Estimates for ideal, clean interfaces

{"compound": "WC (101̄0)/TiAlN₂ (110) [rock salt (100)] interface", "method": "surrogate r2SCAN+rVV10", "work of separation [J m⁻²]": 3.3}
{"compound": "P63/mmc Cd(0001) on P63mc BeO(10-10)", "method": "surrogate r2SCAN+rVV10", "remark": "this method failed a lab check: work of separation", "work of separation [J m⁻²]": 0.5}
{"compound": "LaPb₃ (110)/Ca (110) interface", "method": "surrogate r2SCAN+rVV10", "work of separation [J m⁻²]": 1.7}
{"compound": "SrTiO₃ (110)/ZrOS (110) interface", "method": "surrogate r2SCAN+rVV10", "work of separation [J m⁻²]": 1.7}
{"compound": "I4/mmm NbPd3(112) on Fm-3m Pt(100)", "method": "surrogate r2SCAN+rVV10", "work of separation [J m⁻²]": 4.7}
{"compound": "Fm-3m LiBr(110) on Fm-3m NaCl(100)", "method": "surrogate r2SCAN+rVV10", "work of separation [J m⁻²]": 0.2}
{"compound": "BaSnO₃ (110)/LaSF (001) interface", "method": "surrogate r2SCAN+rVV10", "work of separation [J m⁻²]": 1.1}
{"compound": "PdSi (101)/Ge (111) interface", "method": "surrogate r2SCAN+rVV10", "remark": "this method failed a lab check: work of separation", "work of separation [J m⁻²]": 1.9}